# Approximate values from a learned model for known or invented materials (not first-principles results)

[ML-r2SCAN+rVV10] palladium zirconium chloride (PdZrCl₈) in P2₁, no. 4: E_form = -1.36 eV per atom